These calculated values have been blurred a little, so none is exact

| crystal | space group | case | method | remark | result |
|---|---|---|---|---|---|
| monoclinic HfO2 | - | first-neighbour pair formed by one H atom in an interstitial position and N on the O sublattice | approximate HSE06 | - | binding energy (positive if they attract) (N_O(-1) + H_i(+1) → N_O–H_i(0)) 0.93 eV |
| α-quartz SiO2 | - | missing Si atom paired with a Li_i interstitial | approximate HSE06 | the host may rearrange around v_Si–Li_i(-1); the host may rearrange around v_Si(-2) | binding energy for v_Si(-2) + Li_i(+1) → v_Si–Li_i(-1) 4.05 eV |
| beta-Ga2O3 | - | interstitial O beside Si in place of one Ga atom | approximate HSE06 | - | binding energy (positive if they attract) (between neutral defects) 0.87 eV |
| wurtzite ZnO | - | F_O-V_Zn complex | approximate HSE06 | - | complex binding energy for total charge -1 1.8 eV |
| silicon | - | Te_Si substitutional defect paired with interstitial H at nearest-neighbour distance | approximate HSE06 | - | binding energy (positive if they attract) (Te_Si(+2) + H_i(-1) → Te_Si–H_i(+1)) 1.97 eV |
| wurtzite GaN | P63mc | boron atom occupying a gallium site paired with a Ga_i interstitial | approximate HSE06 | B_Ga–Ga_i(+3) has rearranged away from the named sites | equilibrium binding energy at the valence band's top 3.33 eV |
| α-Al2O3 | - | Hf substituting for Al adjacent to one Ga atom in place of a host Al atom | approximate HSE06 | - | binding energy for Ga_Al(0) + Hf_Al(+1) → Ga_Al–Hf_Al(+1) -0.12 eV |